Machine-learning estimates, not calculations

Within estimated HSE06, the Li_i-O_i complex in α-quartz SiO2 (remark: shallow levels aren't counted) is found to have a thermodynamic charge transition level (+1/0) from the valence band of 2.7 eV. Within surrogate HSE06, the nearest-neighbour configuration of the As-on-Hf substitution and F substituting for O in m-HfO2 (remark: shallow levels aren't counted) is found to have a ε(0/-2) above the valence band maximum of 4.53 eV. The Nb-on-Ge substitution and a single Nb atom replacing Ge side by side in rutile GeO2 was studied in ML-predicted HSE06 (remark: shallow levels aren't counted), where its +1/0 level, VBM-referenced equals 3.64 eV. Mn on Ga's site next to Zn on Ga's site in wurtzite GaN [P63mc] was studied in estimated HSE06 (remark: shallow levels aren't counted), where its transition level above valence band (0/-1) equals 1.33 eV. Iron in place of one aluminum atom next to selenium on the nitrogen site in wurtzite AlN [P63mc] was studied in ML-HSE06 (remark: shallow levels aren't counted), where its location of ε(+2/+1) above the valence band edge equals 0.15 eV. Within estimated HSE06, C on the Hf site paired with interstitial Mn in HfZrO4 [Pc] (an ordered alloy) (remark: shallow levels aren't counted) is found to have a transition level above valence band (-1/-2) of 4.33 eV. Within ML-predicted HSE06, the 1NN complex of Cu at an interstitial site with Co at an interstitial site in diamond cubic Si (remark: shallow levels aren't counted) is found to have a ε(+1/0) above the valence band maximum of 0.74 eV. Within ML-predicted HSE06, B on C's site next to N on Si's site in 4H-SiC (remark: shallow levels aren't counted) is found to have a transition level above valence band (+1/0) of 0.22 eV. Within ML-HSE06, Li on Al's site next to Y on Al's site in alpha-Al2O3 [R-3c] (remark: shallow levels aren't counted) is found to have an energy of the +2/+1 transition above the valence band top of 0.31 eV. The nearest-neighbour pair of Nb on the Sn sublattice and the C interstitial in tetragonal rutile SnO2 was studied in ML-predicted HSE06 (remark: shallow levels aren't counted), where its +3/+1 charge-state transition energy above the VBM equals 2.07 eV. Within surrogate HSE06, the Se_N-Sr_Si complex in β-Si3N4 (remark: shallow levels aren't counted) is found to have a location of ε(-1/-3) above the valence band edge of 5.6 eV. A vacancy of La next to interstitial Be in hexagonal La2O3 was studied in ML-HSE06 (remark: shallow levels aren't counted), where its -1/-3 thermodynamic level (from VBM) equals 4.78 eV. A complex of As substituting for Mg and a Re_Mg substitution in rock-salt MgO was studied in estimated HSE06 (remark: shallow levels aren't counted), where its transition level above valence band (+6/+5) equals 1.19 eV.